Machine-learning estimates, not calculations

rhombohedral AlF3(01-12)/ε-ZnO2H2(001) by estimated r2SCAN+rVV10 => work of separation per unit area 1.9 J/m2
hexagonal Zr(0001)/tetragonal Cu2HgGeS4(103) by estimated r2SCAN+rVV10 (remark: this method failed a lab check: work of separation) => work of separation per unit area 3.6 J/m2